Predictions of a model fitted to DFT for materials that may not exist

orthorhombic KNbAl2O6 (space group #31) by ML-r2SCAN+rVV10 -> atomic volume 13 Å^3/atom
rhombohedral ScHf2C2 (space group #166) by ML-r2SCAN -> atomic volume 15 Å^3/atom